A fitted model's guesses for materials that may not exist

Compound, Space group, Case, Method, Remark, Result
"amorphous Al₂O₃ with a crystalline AgTi overlayer, with 7 interfacial O atoms per nm²", -, -, ML-DFT-r2SCAN, a learned potential made the glass; this method failed a lab check, effective work function 4.1 eV
titanium(IV) pyrophosphate (TiP₂O₇), #43, "(110) face, from the bulk band edges", ML-DFT-HSE06, -, ionization potential 10.9 eV